Surrogate-model predictions

compound; case; theory; remark; result
monoclinic HfO2; Ta at a site normally held by Hf in the first coordination shell of Nb at a site normally held by Hf; surrogate HSE06; shallow levels aren't counted; transition level above valence band (+2/+1) 3.55 eV
SiC; Ti atom at an interstitial site with charge 0, 3C; estimated HSE06; -; migration energy 2.14 eV